interface of In0.375Al0.0625Ga0.5625P with GaAs1−xSbx (x = 0.125), coherently strained to (001)-oriented GaAs by ML-HSE06+SOC (remark: this method failed a lab check) -> hole barrier from the first layer into the second -0.7 eV
interface of Ba0.5Sr0.5Zr0.25Hf0.75O3 with BaHfxTi1−xO3 (x = 0.75), coherently strained to (001)-oriented PrScO3 by an ML model of a dielectric-dependent hybrid+SOC (remark: this method failed a lab check) -> hole barrier from the first layer into the second -0.2 eV
InMoS2 in P6_3/mmc by ML-r²SCAN+rVV10 -> shear modulus 29 GPa
amorphous Si50H35O15 at 2.113 g/cm³ by ML-r²SCAN+rVV10 (remark: a learned potential made the glass) -> formation energy -0.5 eV/atom
chromium(111) (Im-3m)/magnesium heptaboride (011) (Imma) stack by ML-r²SCAN+rVV10 with HSE06 band edges (remark: this method failed a lab check) -> electron barrier 0.9 eV
C10H10CuN2O6P2 in P-1 by ML-r²SCAN+rVV10 (remark: without LO-TO splitting) -> highest zone-center phonon 3423 cm-1
La2CuAlS5 in Cmc2_1, (150) facet, from the bulk band edges by ML-HSE -> ionization potential 5.6 eV
Sr3Ga6Se6S4O2 in Cm by ML-r²SCAN and r²SCAN+rVV10 -> electronic permittivity 5.2